Surrogate-model predictions

Q: What does ML-HSE06 give for Ni in an interstitial position adjacent to vanadium in an interstitial position in Ge (germanium)?
A: The binding energy (positive if they attract) (Ni_i(0) + vanadium_i(+1) → Ni_i–vanadium_i(+1)) is 0.33 eV.

Task: estimate the ML-estimated HSE06 result for a nearest-neighbor Li<sub>Hf</sub>–Ti<sub>Hf</sub> pair in baddeleyite-type hafnia.
Answer: binding energy (positive if they attract) (Fermi level at the conduction band's bottom) -0.84 eV

Q: What does surrogate HSE06 give for Ga on O's site next to interstitial Cr in θ-Al2O3 in C2/m?
A: The binding energy (positive if they attract) (between neutral defects) is 2.77 eV.

Task: estimate the surrogate HSE06 result for Be on Mo's site next to P on Mo's site in 2H-MoS2 in P63/mmc.
Answer: binding energy (positive if they attract) (between neutral defects) 0.68 eV

Task: estimate the estimated HSE06 result for a nearest-neighbor As<sub>O</sub>–Cl<sub>O</sub> pair in monoclinic zirconium dioxide.
Answer: binding energy (positive if they attract) (As_O(-1) + Cl_O(+1) → As_O–Cl_O(0)) 0.57 eV

Task: estimate the estimated HSE06 result for a nearest-neighbor Pt<sub>C</sub>–Na<sub>i</sub> pair in diamond (carbon).
Answer: binding energy (positive if they attract) (Pt_C(-2) + Na_i(+1) → Pt_C–Na_i(-1)) 3.54 eV

Q: What does ML-predicted HSE06 give for La on Ga's site next to a vacancy of P in zinc-blende GaP in F-43m?
A: The binding energy (positive if they attract) (La_Ga(0) + v_P(+3) → La_Ga–v_P(+3)) is 1.06 eV.

Task: estimate the ML-HSE06 result for a nearest-neighbor B<sub>Ti</sub>–Ta<sub>Ti</sub> pair in anatase (titanium dioxide).
Answer: binding energy (positive if they attract) (B_Ti(-1) + Ta_Ti(+1) → B_Ti–Ta_Ti(0)) 0.23 eV